README: all listed values are machine-learned estimates of what the stated method would give and should not be cited as calculations or measurements. Some random noise has been added.

Within the ML-estimated r²SCAN+rVV10 approximation, the relaxed work of separation for the Bi(0001)-on-MoN-terminated MoN(11-20) (δ-MoN structure) interface carrying N at 5.4 atoms per nm² (remark: this method has passed no lab check, and failed one on pairs that react) takes the value 0.8 J/m^2.
Checked the ML-estimated r²SCAN+rVV10 film-substrate work of separation (including relaxation, with the impurity remaining on the surface where it is more stable) for the Au(111)/B-terminated W2B(001) (CuAl2 structure) boundary decorated with 7.6e14 C atoms per square centimetre (remark: this method has passed no lab check, and failed one on pairs that react) and got 1.40 J/m^2.
The ML-estimated hybrid DFT (HSE06) value of the pairing energy (energy cost of separating the pair) for neutral pair from neutral constituents for the Al–O complex (Al(i)–O(P)) in ZB indium phosphide is 1.46 eV.
For one F atom in an interstitial position in the interfacial region of TaB2/Si(110) (remark: an idealized interface), the interface segregation energy (referenced to the dopant inside the semiconductor, negative if the best interface site attracts it) expected from ML-estimated DFT (r2SCAN) is -1.64 eV.
In this work, the E_bind (neutral pair from neutral constituents, positive means attraction) for interstitial Pt complexed with W at a substitutional site (Pt_{i}–W_{Si}) in silicon-I at the ML-estimated hybrid DFT (HSE06) level is 1.0 eV.
Based on ML-estimated DFT (r2SCAN), the bulk-to-interface segregation energy for one O atom in an interstitial position at an interface site in the Nb/Si(001) stack (remark: an idealized interface) is estimated at -0.7 eV.
The entry for B occupying one Si site at an interface site in the Rh (fcc)/Si(001) stack (remark: an idealized interface) records the ML-estimated DFT (r2SCAN) interfacial segregation energy as -0.76 eV.
Applied to interstitial Pd at the buried interface of ReSi (relaxed from COD 4124670)-covered Si(111) (remark: an idealized interface), ML-estimated DFT (r2SCAN) gives the minimum segregation energy (interface minus semiconductor interior, at the most favourable site) as -1.56 eV.
For an interstitial Pd atom where Zr5Ge3 meets Si(111) (remark: an idealized interface), the ML-estimated DFT (r2SCAN) segregation energy (energy change on moving the dopant from inside the semiconductor to its most stable interface site) is -1.6 eV.
Density functional theory with ML-estimated hybrid DFT (HSE06) puts the association energy (neutral defects, energy released on pairing) for the C–Re complex (C_Si–Re_Si) in elemental silicon-I at 0.8 eV.
The ML-estimated hybrid DFT (HSE06) prediction for the binding energy (isolated defects minus complex) for neutral pair from neutral constituents of La replacing Zr adjacent to Mg replacing Zr in zircon-type ZrSiO4 is 0.0 eV.
The pair binding energy (positive if bound) for neutral defects that ML-estimated hybrid DFT (HSE06) assigns to the (Cl_As–Cu_Al) defect complex in zinc blende aluminium arsenide is 3.11 eV.
For Ag(111) on HfO2(111) (baddeleyite structure) with 4.1 Cr atoms per square nanometre where the two meet (remark: not checked against measurements), ML-estimated DFT (r2SCAN) gives the interfacial work of separation (both surfaces relaxed, impurity retained by the one that binds it more strongly) as about 0.69 J/m^2.
